Provenance: each value below was estimated by a machine-learned model emulating the named method, and none was calculated or measured. Some random noise has been added.

Modelling the LaIr2/Ge(001) heterointerface hosting substitutional B (remark: an idealized interface) with ML-r2SCAN, one finds that the interface segregation energy (referenced to the dopant inside the semiconductor, negative if the best interface site attracts it) is -0.9 eV.
[ML-r2SCAN+rVV10] The relaxed work of separation for the interface between Ru(0001) and YF3(001) (β-YF3 structure) containing 8.0e14 C atoms per square centimetre (remark: this method failed a lab check: a work of adhesion's change between two substrates) is about 0.44 J/m².
Applied to S occupying one O site immediately neighbouring a vacant In site in bixbyite In2O3, ML-HSE06 gives the association energy (energy released on pairing, with all species neutral) as about 3.6 eV.
Using ML-r2SCAN, we find that the segregation energy (energy change on moving the dopant from inside the semiconductor to its most stable interface site) for interstitial O at the Ge(111) face beneath a layer of PtSi (remark: an idealized interface) is -0.66 eV.
For the total association energy (energy released when the vacancy and all dopants come together, all species neutral) of a complex of one vacancy and one As and one Sb on adjoining lattice sites in silicon, ML-HSE06 yields about 3.5 eV.
With ML-HSE06, the defect binding energy (pair and separate parts all uncharged, positive means bound) for Co occupying one Si site next to the S-on-Ge substitution in SiGe (F-43m) is 2.3 eV.
[ML-HSE06] The defect-pair binding energy for the nearest-neighbour configuration of Ta on the Mo sublattice and C at a site normally held by Mo in monolayer MoS2 (remark: all defects neutral) is about 0.5 eV.
Applied to Si (Fd-3m) with a monovacancy sitting right next to Y on the Si sublattice, ML-HSE06 gives the binding energy (neutral pair relative to its separate neutral parts, positive if bound) as 3.51 eV.
Note that the ML-HSE06 interstitial trapping energy (energy before capture minus energy after, neutral charge states throughout) for silicon containing the Li_i defect attached to the vacancy-dopant cluster As2V is about 1.9 eV.
For a single Co atom replacing W directly beside one Ti atom adsorbed on the sheet in monolayer WS2, ML-HSE06 gives the pair stabilization energy (energy saved by combining two neutral defects into a neutral complex) as about 4.9 eV.
The table lists the ML-r2SCAN segregation energy (minimum dopant energy over interface sites minus its energy within the semiconductor) for the F interstitial at the Ge(111) face beneath a layer of YIn3 (remark: an idealized interface) as -2.7 eV.
